Machine-learning estimates, not calculations

According to estimated r2SCAN+rVV10, R-3m RbSmO2(10-11) on Fd-3m Ge(111) has a work of separation of 0.8 J/m2.

At the estimated r2SCAN+rVV10 level, cubic YB$_{6}$(110)/cubic BeS(110) (remark: this method failed a lab check: work of separation) shows a work of separation of 0.8 J/m2.

At the estimated r2SCAN+rVV10 level, rhombohedral CuInO$_{2}$(11$\bar{2}$0)/PbFCl-type NdOCl(001) shows a work of separation of 0.6 J/m2.

At the estimated r2SCAN+rVV10 level, trigonal TiSe$_{2}$(0001)/orthorhombic V$_{3}$B$_{4}$(001) shows a work of separation of 2.3 J/m2.

At the estimated r2SCAN+rVV10 level, β-Ta$_{2}$N(10$\bar{1}$0)/hcp Er(10$\bar{1}$0) shows a work of separation of 3.5 J/m2.

According to estimated r2SCAN+rVV10, P4/mmm CoPt(101) on P63mc CdSe(10-10) (remark: this method failed a lab check: work of separation) has a work of separation of 1.2 J/m2.

According to estimated r2SCAN+rVV10, cubic YB$_{12}$(111)/CsCl-type TmTl(110) has a work of separation of 3.2 J/m2.

At the estimated r2SCAN+rVV10 level, P6/mmm MgB2(10-11) on P63/mcm Y5Si3(10-10) shows a work of separation of 3 J/m2.

At the estimated r2SCAN+rVV10 level, MoSi2-type OsAl$_{2}$(110)/β-CdUO$_{4}$(010) shows a work of separation of 1.4 J/m2.

According to estimated r2SCAN+rVV10, tetragonal CuAl$_{2}$(110)/half-Heusler LiAlGe(110) (remark: this method failed a lab check: work of separation) has a work of separation of 1.5 J/m2.

According to estimated r2SCAN+rVV10, hexagonal Sc$_{5}$Si$_{3}$(10$\bar{1}$0)/cubic BaF$_{2}$(111) (remark: this method failed a lab check: work of separation) has a work of separation of 1.1 J/m2.

According to estimated r2SCAN+rVV10, I4/mcm Cr5B3(112) on P63/m Sr3GaN3(0001) (remark: this method failed a lab check: work of separation) has a work of separation of 2.7 J/m2.

According to estimated r2SCAN+rVV10, orthorhombic NiGe(101)/tetragonal Sn(110) has a work of separation of 2 J/m2.

According to estimated r2SCAN+rVV10, Fm-3m YB12(110) on Pm-3m Ti3AlC(110) has a work of separation of 6 J/m2.

According to estimated r2SCAN+rVV10, rock-salt TbAs(100)/stannite Ag$_{2}$ZnSnS$_{4}$(001) (remark: this method failed a lab check: work of separation) has a work of separation of 0.8 J/m2.

According to estimated r2SCAN+rVV10, P-62m Pd2Si(0001) on P63mc GaN(0001)B (remark: this method failed a lab check: work of separation) has a work of separation of 2.5 J/m2.